Estimates, from a fitted model

Columns: ML-estimated melting point [K]; ML-estimated volume per atom [Å³]
BeIr 2358 10.79
Te3F 627 27.9
CaCdO₆Si₂ 1705 11.87
Cs2Pd3S2 1014 28.4
Rh₃SSeTb₂ 1702 18.61
AgPt₂Sb₂Ti 1252 19.60
Cl₃CsGa 591 31.2
BBr 455 24.1
Ta2Ni3Se8 1314 20.1
CdAgF3 964 14.23
antimony pentafluoride 374 15.06
CdPdSe₄Si (No. 40) 1087 24.5
Dy26Te9Pt8 1864 26.5
Br₆FeNa₃ (No. 225) 698 28.4
DyCd 1447 25.6
RbTaB2O6 1469 13.60
Br₅Pd₂Tl 604 28.5
Ge₂S₅Se₂Ta₂ 1219 21.1
KCBrCl3 411 27.3
BaP2F12 439 14.71
rubidium tin trichloride 546 32.2
Tb2As2PdO9 1586 14.08
DyRbTe₃Zn 1356 34.0
CoGa₃I₁₁ 561 38.8
CeIn2 (Fd-3m) 1551 27.5
Ga₈P₃ 715 19.74
IIn₂PtS₃ 1102 25.7
PdV₂ 1716 14.05
BrCa₃I₆Na 859 38.3
I₆LaTl₃ 747 41.6
C₄N₅Na₃Se₂ 498 18.35
S₃ScSi 1439 21.3